Compound & Symmetry & System & Functional & Result \\
\hline
Y$_{3}$P$_{3}$WN$_{10}$ & P$\bar{1}$, No. 2 & - & ML-DFT-r2SCAN & lattice contribution to the thermal conductivity at 300 K (directional average, single isotope per element, r2SCAN + BTE) 5 W/(m·K) \\
Sr$_{4}$Gd$_{2}$O$_{7}$ & P2$_{1}$/c, No. 14 & T = 300 K & ML-DFT-r2SCAN & isotope-pure lattice thermal conductivity (LTC) 2.7 W/(m·K) \\